calcium hydride iodide (001)/magnesium silicon nitride (100) stack by ML-r2SCAN+rVV10 (remark: this method failed a lab check) → work of interfacial separation 0.31 J/m^2
Fm-3m ZrO2(111) on Cmc21 HfGeTe4(010) by ML-r2SCAN+rVV10 (remark: this method failed a lab check) → work of interfacial separation 0.26 J/m^2
tantalum(V) nitride (110)/indium nitride (0001)A stack by ML-r2SCAN+rVV10 (remark: this method failed a lab check) → work of interfacial separation 2.30 J/m^2
lithium(100)/CsHgF3(100) stack by ML-r2SCAN+rVV10 (remark: this method failed a lab check) → work of interfacial separation 4.10 J/m^2
PdCu3(110)/calcium sulfide (100) stack by ML-r2SCAN+rVV10 (remark: this method failed a lab check) → work of interfacial separation 1.33 J/m^2
calcium sulfide (100)/rubidium sulfide (111) stack by ML-r2SCAN+rVV10 (remark: this method failed a lab check) → work of interfacial separation 0.23 J/m^2
Bi2Al4O9(010)/calcium carbonate (0001) stack by ML-r2SCAN+rVV10 (remark: this method failed a lab check) → work of interfacial separation 0.61 J/m^2
FeNi3(100)/cadmium tin phosphide (110) stack by ML-r2SCAN+rVV10 (remark: this method failed a lab check) → work of interfacial separation 2.96 J/m^2
aluminum(110)/LiC(101) stack by ML-r2SCAN+rVV10 (remark: this method failed a lab check) → work of interfacial separation 0.66 J/m^2
silver subfluoride (10-10)/magnesium oxide (100) stack by ML-r2SCAN+rVV10 (remark: this method failed a lab check) → work of interfacial separation 1.09 J/m^2
platinum monogermanide (011)/cobalt aluminate (110) stack by ML-r2SCAN+rVV10 (remark: this method failed a lab check) → work of interfacial separation 1.22 J/m^2
lanthanum niobate (22-1)/gallium arsenide (110) stack, coincidence cell 2 by ML-r2SCAN+rVV10 (remark: this method failed a lab check) → work of interfacial separation 0.88 J/m^2
copper(110)/barium iodide (001) stack by ML-r2SCAN+rVV10 (remark: this method failed a lab check) → work of interfacial separation 0.71 J/m^2
molybdenum digermanide (001)/magnesium bismuthate (110) stack by ML-r2SCAN+rVV10 (remark: this method failed a lab check) → work of interfacial separation 4.48 J/m^2
CaMg2As2(0001)/tetragonal molybdenum dioxide (101) stack by ML-r2SCAN+rVV10 (remark: this method failed a lab check) → work of interfacial separation 1.53 J/m^2
P63mc CdBr2(0001) on Pnma LaFeO3(110) by ML-r2SCAN+rVV10 (remark: this method failed a lab check) → work of interfacial separation 0.26 J/m^2
beryllium sulfide (110)/TbZn(110) stack, coincidence cell 2 by ML-r2SCAN+rVV10 (remark: this method failed a lab check) → work of interfacial separation 1.42 J/m^2
P-3m1 Ba5Ta4O15(0001) on R-3m Bi2GeTe4(0001) by ML-r2SCAN+rVV10 (remark: this method failed a lab check) → work of interfacial separation 0.32 J/m^2
trigonal germanium dioxide (10-10)/tungsten disilicide (001) stack, coincidence cell 3 by ML-r2SCAN+rVV10 (remark: this method failed a lab check) → work of interfacial separation 3.05 J/m^2
BaAg5(10-10)/bcc tungsten(100) stack by ML-r2SCAN+rVV10 (remark: this method failed a lab check) → work of interfacial separation 2.81 J/m^2
iron monoboride (210)/titanium nitride (100) stack by ML-r2SCAN+rVV10 (remark: this method failed a lab check) → work of interfacial separation 2.17 J/m^2
magnesium(0001)/AlInN2(100) [wurtzite (11-20)] stack by ML-r2SCAN+rVV10 (remark: this method failed a lab check) → work of interfacial separation 2.00 J/m^2
ditantalum silicide (101)/praseodymium oxytelluride (103) stack by ML-r2SCAN+rVV10 (remark: this method failed a lab check) → work of interfacial separation 1.70 J/m^2
molybdenum phosphide (10-10)/boron phosphide (110) stack by ML-r2SCAN+rVV10 (remark: this method failed a lab check) → work of interfacial separation 2.03 J/m^2